Estimated by a model fitted to DFT

the fcc silver(111)/pyrochlore calcium pyroniobate (110) interface was studied in ML-estimated r²SCAN+rVV10 (remark: this method failed a lab check: work of separation), where its interfacial work of separation equals 0.49 J/m^2.
Within ML-estimated r²SCAN+rVV10, Pm-3m FeNi3(110) on Pm-3n Mo3Ge(110) is found to have an interfacial work of separation of 4.81 J/m^2.
Within ML-estimated r²SCAN+rVV10, the rock-salt PaAs(100)/trigonal silver subfluoride (10-10) interface is found to have an interfacial work of separation of 2.5 J/m^2.
P4/mbm Hf3Si2(110) on I4/mcm TiSb2(110) was studied in ML-estimated r²SCAN+rVV10, where its interfacial work of separation equals 3.07 J/m^2.